La3Tl3Bi2O12 in Pca21 was studied in ML-r2SCAN with spin–orbit coupling, where its hole-band spin splitting equals 1.0 meV.
tetragonal Zr-Au-Sn compound Zr<sub>3</sub>Au<sub>4</sub>Sn<sub>4</sub> in I-42m was studied in ML-r2SCAN with spin–orbit coupling, where its hole-band spin splitting equals 2.5 meV.
triclinic B<sub>13</sub>H<sub>13</sub>F<sub>2</sub>IN<sub>2</sub> in P-1 was studied in ML-r2SCAN with spin–orbit coupling, where its hole-band spin splitting equals 0.0 meV.
Within ML-r2SCAN with spin–orbit coupling, triclinic Hf<sub>3</sub>Hg<sub>2</sub>Bi<sub>8</sub>P<sub>10</sub>S<sub>5</sub> in P-1 is found to have a hole-band spin splitting of 0.0 meV.
orthorhombic Mg<sub>7</sub>SnN<sub>6</sub> (magnesium tin nitride) in Pbcn was studied in ML-r2SCAN with spin–orbit coupling, where its hole-band spin splitting equals 0.0 meV.
Within ML-r2SCAN with spin–orbit coupling, monoclinic ZnSnSiO<sub>5</sub> in C2/c is found to have a hole-band spin splitting of 0.0 meV.
C5H12P8O8 in I-4 was studied in ML-r2SCAN with spin–orbit coupling, where its hole-band spin splitting equals 0.0 meV.
KLiMoO4·H2O in Pbca was studied in ML-r2SCAN with spin–orbit coupling, where its hole-band spin splitting equals 0.0 meV.